Estimates, from a fitted model

compound | ML-estimated Vickers hardness [GPa]
Ta0.99Re0.01, 1.2
Fe0.9Ni0.1As, 8.0
Al2Mo, 7.2
Yb17Fe6Ge12, 4.4
Fe2.76Cr0.24N1.08 (space group P6322), 8
Pd5Au, 1.1
Ca2.8Sm1.2Bi3, 2.0
GdTiSn, 3.2
Y5Mg5B12Co4Si6, 12
Ti2AlO, 4.3
NbMoInCrW, 5.8
Ni12S, 2.5
Ta0.416Nb0.416B2, 25
Hf0.6Nb0.4B2, 19
Cr2PC (space group P63/mmc), 9
Ag0.03I1.94S2.8518Se0.0882, 0.76